Rough figures, taken from calculations and perturbed at random

ferroelectric orthorhombic HfO2, strontium atom occupying a hafnium site next to the oxygen vacancy | approximate HSE06 | -1/-2 thermodynamic level (from VBM) 4.77 eV
C (Fd-3m), As on C's site next to a vacancy of C | approximate HSE06 | 0/-1 level, VBM-referenced 1.36 eV
α-Al2O3, nearest-neighbour pair of N occupying one O site and substitutional Cl on the O site | approximate HSE06 (remark: the host may rearrange around Cl_O–N_O(-2); at or just beyond a band edge in HSE06) | transition level for 0/-2 relative to the VBM 8.54 eV